Rough figures, taken from calculations and perturbed at random

At the approximate HSE06 level, strontium substituting for hafnium paired with tungsten substituting for hafnium in m-HfO2 shows a binding energy (positive if they attract) (Sr_Hf(-2) + W_Hf(-1) → Sr_Hf–W_Hf(-3)) of -0.47 eV.